Rough figures, taken from calculations and perturbed at random

Within approximate HSE06, Ga on Al's site next to Ge on Al's site in α-Al2O3 (R-3c) is found to have a transition level above valence band (+1/-1) of 5.38 eV.

Within approximate HSE06, Sc on Si's site next to Si on C's site in 4H-SiC (P63mc) is found to have a binding energy (positive if they attract) (Sc_Si(0) + Si_C(0) → Sc_Si–Si_C(0)) of 0.84 eV.

A N-on-O substitution paired with a S-on-O substitution in monoclinic hafnium dioxide (No. 14) was studied in approximate HSE06 (remark: the host may rearrange around N_O–S_O(+3); a level of N_O–S_O may be missing), where its transition level above valence band (+3/+1) equals 2.01 eV.